Estimated by a model fitted to DFT

alpha-SnO in P4/nmm, Mn-on-Sn substitution paired with a Si-on-Sn substitution
functional: ML-predicted HSE06
binding energy for p-type limit, E_F = E_v (positive = bound): 0.15 eV

beta-SiC, Co-on-C substitution paired with a C vacancy
functional: ML-predicted HSE06
remark: shallow levels aren't counted
(0/−1) acceptor level above the valence band: 1.99 eV